Machine-learning estimates, not calculations

Compound	Functional	Remark	Result
Pd(111) on TaN(10−10) (tungsten carbide structure)	ML-predicted r²SCAN+rVV10	this method has passed no lab check, and failed one on pairs that react	work of separation (WoS) 2.41 J/m^2
bcc Mo(110)/cubic SrHg(100) interface	ML-predicted r²SCAN+rVV10	-	work of interfacial separation 2.46 J/m^2
cubic LaPd3(111)/cubic PtSn2(111) interface	ML-predicted r²SCAN+rVV10	-	work of interfacial separation 1.94 J/m^2
orthorhombic ZrGe2(010)/pyrite-type CuS2(110) interface	ML-predicted r²SCAN+rVV10	-	work of interfacial separation 2.64 J/m^2
tetragonal MoSi2(101)/L12 ThRh3(100) interface	ML-predicted r²SCAN+rVV10	-	work of interfacial separation 5.04 J/m^2
cubic SrHg(100)/rhombohedral NaLuS2(10-14) interface	ML-predicted r²SCAN+rVV10	this method failed a lab check: work of separation	work of interfacial separation 0.97 J/m^2
sillenite Bi12SiO20(110)/cubic Rb2Se(110) interface	ML-predicted r²SCAN+rVV10	-	work of interfacial separation 0.79 J/m^2
F-43m GaAs(110) on P-4m2 InGaP2(100) [zincblende (110)]	ML-predicted r²SCAN+rVV10	-	work of interfacial separation 1.81 J/m^2